Rough figures, taken from calculations and perturbed at random

fluorite-type NiSi₂ (#225), interstitial F (Fᵢ) diffusion by approximate r²SCAN => 3D migration energy barrier E_m 0.95 eV
θ-Al₂O₃ (#12), interstitial Sn (Snᵢ) diffusion, q = +4 by approximate r²SCAN (remark: r2SCAN's barrier changed by +0.51 eV from the smaller supercell to the larger, so it may not be converged in the cell's size; In r2SCAN a form with the displaced host atom further from the guest, or the host further rearranged, lies up to 0.4 eV below the lowest compact form; The r2SCAN search in 100 sites also met a path whose top is at only about 1.6 eV) => ΔE_m ([0 0 1] direction) 2.23 eV
GeO2 (P42/mnm), Co migration by the interstitial mechanism, rutile, charge +3 by approximate r²SCAN (remark: At the highest saddle the closed shell isn't the lowest electronic state; If the spin changes on the way, to 4 unpaired electrons, the barrier in r2SCAN in the smaller cell could be as low as 1.75 eV; If the spin changes on the way, to 2 unpaired electrons, the barrier in r2SCAN could be as low as 1.59 eV; If the spin changes on the way, to 2 unpaired electrons, the barrier in HSE06 could be as low as 1.46 eV) => ΔE_m ([1 1̄ 0] direction) 3.33 eV
bixbyite Y₂O₃ (#206), vacancy-mediated In diffusion on the Y sublattice, q = -3 by approximate HSE06 => 3D migration energy barrier E_m 2.89 eV
SiC (P63mc), Bi migration by the vacancy mechanism, 4H, on Si's site, paired with a vacancy of Si, charge -2, unpaired electrons: 1 by approximate r²SCAN => E_m in the (0 0 1) plane 2.85 eV
La2O3 (P-3m1), vanadium migration by the interstitial mechanism, hexagonal, charge +2, unpaired electrons: 3 by approximate r²SCAN (remark: The lowest form's or the saddle's largest moves, in the smaller cell and then in HSE06, add up to over 0.8 Å, so HSE06's value is less sure) => E_m in the (0 0 1) plane 1.62 eV
β-Ga₂O₃ (#12), interstitial Mo (Moᵢ) diffusion, q = +4, unpaired electrons: 2 by approximate r²SCAN (remark: r2SCAN's barrier changed by +0.31 eV from the smaller supercell to the larger, so it may not be converged in the cell's size; In r2SCAN a form with the displaced host atom further from the guest, or the host further rearranged, lies up to 0.3 eV below the lowest compact form) => ΔE_m ([0 0 1] direction) 1.29 eV
orthorhombic YF₃ (#62), interstitial Au (Auᵢ) diffusion, q = +3 by approximate r²SCAN => 3D migration energy barrier E_m 1.54 eV
bulk 2H-WSe₂ (#194), vacancy-mediated N diffusion on the Se sublattice, q = +1 by approximate HSE06 => E_m in the (0 0 1) plane 3.27 eV
HfZrO4 (Pc), Mn migration by the interstitial mechanism, ordered ferroelectric, charge +3, unpaired electrons: 4 by approximate r²SCAN => ΔE_m ([1 0 0] direction) 1.85 eV
anatase TiO₂ (#141), interstitial Mn (Mnᵢ) diffusion, q = +3, unpaired electrons: 4 by approximate HSE06 => 3D migration energy barrier E_m 1.22 eV
ZnO (P63mc), Ca migration by the interstitial mechanism, wurtzite, charge +2 by approximate r²SCAN (remark: In r2SCAN a form with the displaced host atom further from the guest, or the host further rearranged, lies up to 0.3 eV below the lowest compact form) => E_m in the (0 0 1) plane 0.6 eV
zinc-blende BN (#216), interstitial Si (Siᵢ) diffusion, q = 0 by approximate HSE06 (remark: At the highest saddle the closed shell isn't the lowest electronic state) => 3D migration energy barrier E_m 6.52 eV
MgO (Fm-3m), Ni migration by the interstitial mechanism, rock-salt, charge 0 by approximate r²SCAN => 3D migration energy barrier E_m 0.66 eV
orthorhombic Si₂N₂O (#36), interstitial K (Kᵢ) diffusion, q = +1 by approximate r²SCAN => ΔE_m ([0 0 1] direction) 0.68 eV
Ga1 N1, vacancy-mediated La diffusion on the Ga sublattice, q = -3 by approximate r²SCAN => E_m in the (0 0 1) plane 3 eV